Estimated by a model fitted to DFT

compound; space group; system; functional; remark; result
zinc-blende BN; -; C-Ag pair (Cᵢ–Ag_B); ML-predicted hybrid DFT (HSE06); shallow levels aren't counted; transition level above valence band (+2/+1) 0.1 eV
anatase TiO₂; I4₁/amd, tetragonal; N-La pair (Nᵢ–La_Ti); surrogate hybrid DFT (HSE06); shallow levels aren't counted; transition level above valence band (+1/0) 2.21 eV
wurtzite ZnO; -; Sc-C pair (Sc_Zn–C_O); ML-hybrid DFT (HSE06); -; binding energy (positive if they attract) (C_O(+2) + Sc_Zn(+1) → C_O–Sc_Zn(+3)) -0.93 eV
zinc-blende GaAs; F-43m, cubic; vacancy-As pair (V_Ga–As_Ga); ML-hybrid DFT (HSE06); -; binding energy (positive if they attract) (As_Ga(+2) + v_Ga(-1) → As_Ga–v_Ga(+1)) 0.99 eV
zinc-blende ZnSe; -; Teᵢ diffusion, 2+ charge state; ML-estimated DFT (r2SCAN); -; migration barrier 0.86 eV
wurtzite AlN; P63mc; Si on N's site next to interstitial Li; ML-hybrid DFT (HSE06); -; binding energy (positive if they attract) (Fermi level at the conduction band's bottom) 0.9 eV
rutile SnO₂; -; interstitial vanadium diffusion, 2+ charge state; estimated DFT (r2SCAN); -; migration barrier 1.13 eV
HfO2; Pca21; P migration by the interstitial mechanism, polar orthorhombic, charge +3; estimated DFT (r2SCAN); -; migration barrier 1.6 eV
monoclinic Ga₂O₃; -; Mg-Ag pair (Mg_Ga–Ag_Ga); ML-estimated hybrid DFT (HSE06); shallow levels aren't counted; transition level above valence band (+1/0) 0.65 eV
bixbyite In₂O₃; Ia-3, cubic; Re-Mo pair (Re_In–Mo_In); ML-estimated hybrid DFT (HSE06); shallow levels aren't counted; transition level above valence band (+4/+3) 1.39 eV
zinc-blende ZnTe; -; Si-P pair (Si_Zn–P_Te); ML-estimated hybrid DFT (HSE06); -; binding energy (positive if they attract) (Fermi level at the conduction band's bottom) 0.23 eV
zinc-blende GaP; F-43m; Sc on Ga's site next to Se on P's site; ML-hybrid DFT (HSE06); -; binding energy (positive if they attract) (between neutral defects) 0.15 eV
fluorite-type CaF₂; -; diffusion of the Br_F-V_F complex, 1- charge state; surrogate hybrid DFT (HSE06); -; migration barrier 3 eV
rhombohedral LaAlO3; R-3c; Na on La's site next to Sb on La's site; ML-estimated hybrid DFT (HSE06); -; binding energy (positive if they attract) (between neutral defects) 6.05 eV
periclase (MgO); -; Ni-Te pair (Niᵢ–Te_O); estimated hybrid DFT (HSE06); -; binding energy (positive if they attract) (Te_O(+2) + Ni_i(+2) → Te_O–Ni_i(+4)) -0.82 eV
HfSiO4; I41/amd; Cl on O's site next to Ge on Hf's site; surrogate hybrid DFT (HSE06); -; binding energy (positive if they attract) (Cl_O(+1) + Ge_Hf(-2) → Cl_O–Ge_Hf(-1)) 1.64 eV
cubic AlAs; -; Te-Cl pair (Te_As–Cl_As); surrogate hybrid DFT (HSE06); -; binding energy (positive if they attract) (Fermi level at mid-gap) -0.38 eV
monoclinic ZrO2; P21/c; P on Zr's site next to Si on Zr's site; ML-hybrid DFT (HSE06); -; binding energy (positive if they attract) (Fermi level at the host's own trapped hole's level) 0.62 eV
α-Al₂O₃; R-3c, rhombohedral; vanadium interstitial neighboring Si incorporated on the Al sublattice; estimated hybrid DFT (HSE06); shallow levels aren't counted; transition level above valence band (+4/+3) 1.9 eV
α-BeO; -; O-Li pair (Oᵢ–Li_Be); surrogate hybrid DFT (HSE06); -; binding energy (positive if they attract) (Fermi level at mid-gap) 0.58 eV
α-quartz SiO₂; P3₂21, trigonal; F-vacancy pair (Fᵢ–V_Si); ML-predicted hybrid DFT (HSE06); -; binding energy (positive if they attract) (v_Si(-2) + F_i(-1) → v_Si–F_i(-3)) 0.16 eV
diamond cubic Si; Fd-3m; Ge on Si's site next to Pt on Si's site; estimated hybrid DFT (HSE06); shallow levels aren't counted; transition level above valence band (0/-1) 0.93 eV
InGaZnO4; P2/m; Si on O's site next to Y on Zn's site, an ordered alloy; surrogate hybrid DFT (HSE06); -; binding energy (positive if they attract) (Si_O(+4) + Y_Zn(+1) → Si_O–Y_Zn(+5)) -1.31 eV
molybdenite (MoS₂); P6₃/mmc, hexagonal; Si-La pair (Si_Mo–La_Mo); ML-predicted hybrid DFT (HSE06); shallow levels aren't counted; transition level below conduction band (+1/0) 1.41 eV